Surrogate-model predictions

When I4/mcm CuAl2(211) on Pm-3m Ti3AlN(110) is calculated with estimated r2SCAN+rVV10, the work of separation is 3.7 J/m².
When the NiAl(110)/In2Ge2O7(110) interface is calculated with estimated r2SCAN+rVV10 (remark: this method failed a lab check: work of separation), the work of separation is 1.75 J/m².
When the SrIn2P2(0001)/InN(0001)A interface is calculated with estimated r2SCAN+rVV10, the work of separation is 2.17 J/m².
When P4/nmm SrHCl(001) on P-4m2 AlInP2(001) [zincblende (100)] is calculated with estimated r2SCAN+rVV10, the work of separation is 0.52 J/m².
When the Ho(10-10)/Sr3Sn2O7(100) interface is calculated with estimated r2SCAN+rVV10 (remark: this method failed a lab check: work of separation), the work of separation is 1.4 J/m².
When the Hf3Si2(110)/Ti5Se4(100) interface is calculated with estimated r2SCAN+rVV10, the work of separation is 2.8 J/m².
When Fd-3m Pd13Te3(111) on Pm-3m YbHg(111) is calculated with estimated r2SCAN+rVV10, the work of separation is 3.16 J/m².
When the ThCl4(101)/MgH2(101) interface is calculated with estimated r2SCAN+rVV10, the work of separation is 0.38 J/m².
We ran estimated r2SCAN+rVV10 on the fcc Co(100)/SrGeTeO6(11-20) interface (remark: this method failed a lab check: work of separation) and found that its work of separation is 2.15 J/m².
We ran estimated r2SCAN+rVV10 on P63/mmc MnSb(10-10) on Pm-3m PbTiO3(110) (remark: this method failed a lab check: work of separation) and found that its work of separation is 1.37 J/m².
When the CoGa3(100)/TiN(100) interface is calculated with estimated r2SCAN+rVV10, the work of separation is 1.62 J/m².
When the HoN(100)/LiBr(100) interface is calculated with estimated r2SCAN+rVV10, the work of separation is 0.4 J/m².
We ran estimated r2SCAN+rVV10 on the Rb2P3(111)/cubic CdS(100) interface and found that its work of separation is 0.64 J/m².
When Im-3m Na(111) on P-3m1 ZrSe2(0001) is calculated with estimated r2SCAN+rVV10 (remark: this method failed a lab check: work of separation), the work of separation is 1.15 J/m².
When the hexagonal NbN(10-12)/Ti3Se4(10-10) interface is calculated with estimated r2SCAN+rVV10, the work of separation is 2.46 J/m².
We ran estimated r2SCAN+rVV10 on the ScGe(010)/FeRh(100) interface and found that its work of separation is 2.73 J/m².